# Learned estimates of DFT results for materials that may not exist (not calculations)

crystal	symmetry	method	shear sound velocity [km/s]
HgW4O12	#58	ML-r²SCAN+U	3.01
CrGa8	#139	ML-DFT (r2SCAN)	1.53
MnCo2	#194	ML-DFT (r2SCAN)	3.04
YPtAuSi2	#129	ML-DFT (r2SCAN)	2.32